Estimates, from a fitted model

Columns: ML-estimated bandgap [eV]; ML-estimated coefficient of thermal conductivity [W/(m K)]; ML-estimated energy of formation [eV atom⁻¹]; ML-estimated modulus of compression [GPa]
CdBr | 2.69, 1.11, -0.80, 21.2
AgCdBO₃ | 2.82, 2.37, -1.59, 100
SnS3H6Cl4 | 3.19, 0.98, -0.54, 10.0
RbGeF3 | 5.16, 1.15, -2.59, 14.7
GaAgBaSe₃ (Cmcm) | 2.10, 0.58, -1.19, 39.4
GaBaSiF | 0.90, 2.75, -1.77, 57
Al₀.₅Sc₀.₅N | 3.69, 14.5, -1.83, 177
Li₅CuO₄ | 2.28, 6.4, -1.78, 75
Cs₀.₈₉Rb₀.₁₁GaSe₂ | 2.75, 0.79, -1.16, 18.5
La₂NaSbO₆ | 4.16, 2.37, -2.89, 101
KSn₁.₆Ge₀.₄BS₆ | 2.66, 0.86, -0.72, 22.4
ZnSi2S5 | 3.85, 3.02, -0.87, 23.9
AgCdErS₃ | 2.36, 1.04, -1.23, 62
BaAl2Bi1.2B0.8O7 | 3.73, 1.44, -2.76, 79
Cs4BaPb3I12 | 2.16, 0.245, -1.27, 11.7
SmIO (P4/nmm) | 4.34, 2.78, -2.99, 37.5
Sr₀.₉₉Ba₀.₀₁CO₃ | 6.53, 1.23, -2.56, 61
AlMg₂KS₄ | 4.47, 2.40, -1.61, 39.2
Te0.92Se0.08O3 | 3.07, 16.9, -1.00, 98
PbK₂Br₆ (Fm3̄m) | 2.18, 0.484, -1.28, 13.8
YCsGeTe₄ | 1.09, 0.61, -0.96, 17.3
Mg₂.₉₈Ca₀.₀₂N₂ | 2.94, 8.9, -0.95, 124
PSi₀.₀₂Ge₀.₉₈ | 1.00, 12.9, -0.12, 36.1
MgS₀.₆Se₀.₄ | 4.69, 4.04, -1.67, 68